Calculated results with some random noise added

approximate HSE06 predicts that In substituting for Hf immediately neighbouring a single Sc atom replacing Hf in m-HfO2 (remark: the host may rearrange around In_Hf–Sc_Hf(+1); the host may rearrange around In_Hf(+1)) has a binding energy for In_Hf(+1) + Sc_Hf(0) → In_Hf–Sc_Hf(+1) of 0.37 eV.